{"compound": "BaLa2S4", "space_group": "Pnma", "method": "ML-r2SCAN+rVV10, without spin-orbit coupling, over all directions", "mean electron mass [electron masses]": 0.64}
{"compound": "Al", "space_group": "Fm-3m", "system": "dilute Ir solute", "method": "ML-r²SCAN", "heat of solution from its element [eV]": -2.21}